Machine-learning estimates, not calculations

According to estimated HSE06, the Mo-Nb pair (Mo_Ti–Nb_Ti) in anatase (titania) has a pair binding energy (Fermi level at the conduction band minimum, positive = bound) of -0.01 eV.
At the ML-estimated HSE06 level, the Na-Li pair (Na_Hf–Liᵢ) in monoclinic hafnium dioxide shows a pair binding energy ((Na_Hf-Liᵢ)• formed from Na_Hf× + Liᵢ•, positive = bound) of 0.53 eV.
At the ML-estimated r²SCAN level, As diffusing interstitially in magnesia (MgO) (q=+1) shows a migration barrier of 1.08 eV.
According to ML-HSE06, Lu on Si's site next to Sn on Si's site in beta-Si3N4 in P63/m has a pair binding energy (neutral defects, positive = bound) of 0.05 eV.
At the estimated HSE06 level, the La-S pair (La_W–S_Se) in 2H-tungsten(IV) selenide (remark: shallow levels aren't counted) shows a (−/2−) defect level above the top of the valence band of 1.04 eV.
At the ML-HSE06 level, Te on O's site next to interstitial Ni in rutile GeO2 in P42/mnm shows a pair binding energy (neutral defects, positive = bound) of 0.51 eV.
According to ML-estimated r²SCAN, migration of the K_C–V_C pair in carborundum (SiC) in P6₃mc, #186 (4H, q=-2) has a migration barrier of 4.51 eV.
At the ML-HSE06 level, Ti diffusing interstitially in disilicon dinitride oxide (Si₂N₂O) in Cmc2₁, #36 (orthorhombic, q=0) shows a migration barrier of 0.73 eV.
At the ML-HSE06 level, the P-Cu pair (P_Si–Cuᵢ) in zircon-type hafnium orthosilicate shows a pair binding energy ((P_Si-Cuᵢ)′′ formed from P_Si′ + Cuᵢ′, positive = bound) of 1.51 eV.
According to estimated HSE06, the As-Si pair (As_O–Si_Sn) in cassiterite (stannic oxide) has a pair binding energy (Fermi level in the middle of the gap, positive = bound) of 1.82 eV.
According to surrogate HSE06, Hf on B's site next to Ti on B's site in h-BN in P63/mmc has a pair binding energy (neutral defects, positive = bound) of 1.54 eV.
At the ML-estimated HSE06 level, Mg on La's site next to Ti on La's site in hexagonal La2O3 in P-3m1 shows a pair binding energy ((Mg_La-Ti_La)•• formed from Mg_La• + Ti_La•, positive = bound) of 0.44 eV.
According to ML-estimated HSE06, the Hf-Li pair (Hf_Ga–Li_Ga) in gallium(III) antimonide (GaSb) has a pair binding energy (neutral defects, positive = bound) of 1.24 eV.
At the ML-estimated r²SCAN level, Fe diffusing interstitially in zirconium oxide (ZrO₂) in P4₂/nmc, #137 (tetragonal, q=+2) shows a migration barrier of 2.19 eV.
At the estimated HSE06 level, Pd on Si's site next to interstitial Mn in diamond cubic Si in Fd-3m shows a pair binding energy (neutral defects, positive = bound) of 1.56 eV.
According to ML-HSE06, the Be-F pair (Be_In–F_O) in bixbyite indium sesquioxide (remark: shallow levels aren't counted) has a (+/0) defect level above the top of the valence band of 0.75 eV.
According to ML-estimated HSE06, the Li-O pair (Liᵢ–Oᵢ) in beta-gallia (remark: shallow levels aren't counted) has a (2+/+) defect level above the top of the valence band of 0.97 eV.
At the ML-HSE06 level, Ag on Si's site next to interstitial F in α-quartz SiO2 in P3221 shows a pair binding energy (Fermi level at the conduction band minimum, positive = bound) of -1.34 eV.
According to ML-estimated HSE06, the N-P pair (N_Ge–P_Ge) in germanium (Ge) has a pair binding energy ((N_Ge-P_Ge)× formed from N_Ge′ + P_Ge•, positive = bound) of 1.1 eV.
At the ML-HSE06 level, the Li-Nb pair (Li_Zn–Nb_Zn) in zinc(II) selenide (ZnSe) shows a pair binding energy ((Li_Zn-Nb_Zn)× formed from Li_Zn′ + Nb_Zn•, positive = bound) of 0.44 eV.
According to ML-predicted HSE06, Ge on Zr's site next to a vacancy of Hf in HfZrO4 in Pc (an ordered alloy) has a pair binding energy ((Ge_Zr-V_Hf)′′ formed from Ge_Zr× + V_Hf′′, positive = bound) of 0.63 eV.
According to ML-predicted HSE06, the Cl-Ge pair (Cl_O–Ge_Zn) in zinc(II) oxide (ZnO) has a pair binding energy ((Cl_O-Ge_Zn)••• formed from Cl_O• + Ge_Zn••, positive = bound) of -1.36 eV.
According to ML-HSE06, Be on Al's site next to Si on Al's site in θ-Al2O3 in C2/m has a pair binding energy (Fermi level in the middle of the gap, positive = bound) of 0.58 eV.
According to ML-predicted HSE06, the La-Sn pair (La_Ti–Sn_Sr) in tetragonal strontium titanium oxide has a pair binding energy (Fermi level at the conduction band minimum, positive = bound) of 0.16 eV.